PrAlFeNiGe2 in R-3m
functional: ML-HSE06
remark: 4f levels left out
predicted VBM–CBM gap: 0.00 eV

Ca9N8S3Sc4 in P-3
functional: ML-HSE06
predicted VBM–CBM gap: 2.41 eV

AlGeI6Mn in P4_2nm
functional: ML-HSE06
predicted VBM–CBM gap: 2.71 eV

ThHfO4 in Fd-3m
functional: ML-HSE06
predicted VBM–CBM gap: 5.59 eV